compound	symmetry	system	functional	barrier height for migration [eV]
Na4YBiS7	R3c, No. 161	yttrium diffusing interstitially, ion charge: 3, path: the easiest	ML-HSE06 on a learned potential's paths	1.2